Surrogate-model predictions

According to ML-estimated HSE06, Al on Hf's site next to interstitial Mn in o-HfO2 (Pca21) has a pair binding energy (Al_Hf(-1) + Mn_i(+3) → Al_Hf–Mn_i(+2)) of 1.78 eV.

According to ML-HSE06, the nearest-neighbour configuration of Zr at a site normally held by Al and one Be atom in place of a host Al atom in α-Al2O3 has a fixed-charge binding energy (q = -1) of 0.37 eV.